These calculated values have been blurred a little, so none is exact

approximate hybrid DFT (HSE06) predicts that Te on As's site next to interstitial H in zinc-blende GaAs [F-43m] has a (2+/0) thermodynamic transition level above the valence band edge of 0.45 eV.
approximate hybrid DFT (HSE06) gives the complex formed by a titanium-on-hafnium substitution and a strontium-on-hafnium substitution in ZrHfO4 [Pc] (ordered alloy) (remark: the host may rearrange around Sr_Hf–Ti_Hf(+1); a lower state of Sr_Hf–Ti_Hf(+1) may be missing; the host may rearrange around Sr_Hf–Ti_Hf(0)) a (+/0) thermodynamic transition level above the valence band edge of -0.01 eV.
approximate DFT (r2SCAN) gives interstitial germanium (Ge_i) diffusion in ZrSiO4 [I4_1/amd] (zircon-type, q = +4) (remark: r2SCAN's barrier changed by +0.51 eV from the smaller supercell to the larger, so it may not be converged in the cell's size) a migration energy along [0 0 1] of 1.32 eV.
approximate hybrid DFT (HSE06) predicts that the complex formed by an indium-on-gallium substitution and a carbon-on-oxygen substitution in β-Ga2O3 [C2/m] has a (0/-) thermodynamic transition level above the valence band edge of 3.6 eV.
approximate hybrid DFT (HSE06) predicts that the complex formed by hydrogen at an interstitial site and a silicon-on-hafnium substitution in monoclinic HfO2 [P2_1/c] has a (+/-) thermodynamic transition level above the valence band edge of 3.32 eV.
approximate hybrid DFT (HSE06) gives the complex formed by a sulfur vacancy and a rhenium-on-tungsten substitution in 2H-WS2 a (+/0) thermodynamic transition level above the valence band edge of 0.11 eV.
approximate hybrid DFT (HSE06) predicts that the complex formed by a silicon-on-arsenic substitution and a carbon-on-arsenic substitution in cubic BAs [F-43m] has an Eb ((C_As-Si_As)[2-] formed from C_As[-] + Si_As[-], positive = bound) of -0.81 eV.
approximate DFT (r2SCAN) predicts that interstitial carbon (C_i) diffusion in SiGe [F-43m] (ordered zinc-blende, q = 0) has an E_mig for 3D diffusion of 1.1 eV.